an ML model of the study of adsorption in HSE06 (starting from r²SCAN's structures) predicts that a (100)-oriented Y<sub>2</sub>CaTe<sub>4</sub> surface [Pnma] has an adsorption energy E<sub>ads</sub> of CO calculated with the HSE06 hybrid functional of -0.5 eV.
ML-RPBE predicts that a (001)-oriented Al<sub>11</sub>Ca<sub>3</sub> surface [Immm] has a DFT-RPBE adsorption energy E<sub>ads</sub> of O of -1.8 eV.
ML-r2SCAN predicts that a (021)-oriented Sr<sub>3</sub>Ge<sub>10</sub> surface [Pbca] has an E<sub>ad</sub> of C using r²SCAN of 3.5 eV.
an ML model of the study of adsorption in HSE06+D4 (starting from r²SCAN's structures) gives a (0001)-oriented Hf<sub>2</sub>ScN<sub>3</sub> surface [P-3m1] an E<sub>ads</sub>(S) from HSE06+D4 of -3.3 eV.
ML-RPBE predicts that the (0001) surface of ScNi6Ge4 [R-3m] has a DFT-RPBE adsorption energy E<sub>ads</sub> of O of 0.4 eV.
an ML model of the study of adsorption in HSE06 (starting from r²SCAN's structures) gives a (101)-oriented SnCaSc surface [Pnma] an adsorption energy E<sub>ads</sub> of CO calculated with the HSE06 hybrid functional of -2.3 eV.
an ML model of the study of adsorption in HSE06 (starting from r²SCAN+rVV10's structures) gives a (510)-oriented Sb<sub>4</sub>Ir<sub>5</sub>Co surface [C2/m] a hybrid-DFT (HSE06) adsorption energy for *S of -1.5 eV.
an ML model of the study of adsorption in HSE06+D4 (starting from r²SCAN's structures) predicts that a (001)-oriented PtHo<sub>2</sub> surface [Pnma] has an E<sub>ads</sub>(F) from HSE06+D4 of -3.3 eV.
ML-RPBE predicts that a (013)-oriented Bi<sub>4</sub>Au<sub>4</sub>Sr<sub>3</sub> surface [Immm] has a DFT-RPBE adsorption energy E<sub>ads</sub> of O of 0.0 eV.
ML-RPBE gives a (119)-oriented In<sub>3</sub>Pt<sub>7</sub>Pd<sub>8</sub> surface [Amm2] a DFT-RPBE adsorption energy E<sub>ads</sub> of H of -0.5 eV.
an ML model of the study of adsorption in HSE06 (starting from r²SCAN's structures) predicts that a (101)-oriented IrAl<sub>8</sub>Tl<sub>3</sub>O<sub>18</sub> surface [P2<sub>1</sub>/m] has a hybrid-DFT (HSE06) adsorption energy for *H of -2.0 eV.
ML-BEEF-vdW, on RPBE's structures predicts that a (10-12)-oriented Ta<sub>5</sub>N<sub>6</sub> surface [P6<sub>3</sub>/mcm] has a ΔE_CO* (BEEF-vdW) of -1.7 eV.
an ML model of the study of adsorption in HSE06 (starting from r²SCAN+rVV10's structures) gives the (10-10) surface of Rh2Ti9S6 [P-62m] a hybrid-DFT (HSE06) adsorption energy for *S of -2.8 eV.
ML-r2SCAN gives a (114)-oriented Ga<sub>4</sub>Sc<sub>3</sub> surface [I4/mmm] a CO adsorption energy (r2SCAN) of -2.1 eV.
an ML model of the study of adsorption in HSE06 (starting from r²SCAN's structures) gives the (1-10) surface of PGaO3 [P-1] an adsorption energy E<sub>ads</sub> of OH calculated with the HSE06 hybrid functional of 1.0 eV.
ML-RPBE gives the (10-11) surface of NbP [P-6m2] a RPBE adsorption energy of CO of -1.8 eV.
ML-r2SCAN predicts that a (011)-oriented Ga<sub>4</sub>Ni<sub>3</sub>Co surface [Pm] has a NH<sub>3</sub> adsorption energy (r2SCAN) of -0.9 eV.
ML-RPBE predicts that the (100) surface of MgB2O4 [Fd-3m] has a DFT-RPBE adsorption energy E<sub>ads</sub> of O of 2.7 eV.
an ML model of the study of adsorption in HSE06 (starting from r²SCAN's structures) predicts that a (001)-oriented BiV<sub>3</sub>Te surface [P2<sub>1</sub>/m] has a hybrid-DFT (HSE06) adsorption energy for *O of -0.3 eV.
ML-RPBE predicts that a (221)-oriented TlZr<sub>3</sub>N surface [Pm-3m] has a DFT-RPBE adsorption energy E<sub>ads</sub> of H of -0.9 eV.
ML-RPBE gives the (21-31) surface of ScTi8B18 [P6/mmm] a DFT-RPBE adsorption energy E<sub>ads</sub> of H of -0.8 eV.
an ML model of the study of adsorption in HSE06 (starting from r²SCAN's structures) gives the (001) surface of CaNb2CrNi3Ru4 [P4/mmm] a hybrid-DFT (HSE06) adsorption energy for *H of -0.5 eV.
ML-r2SCAN gives the (001) surface of IrO2 [Pnma] a NH<sub>2</sub> adsorption energy (r2SCAN) of -0.4 eV.
ML-r2SCAN predicts that a (-112)-oriented Ga<sub>13</sub>Au<sub>2</sub> surface [P-1] has a CH<sub>3</sub> adsorption energy (r2SCAN) of 0.7 eV.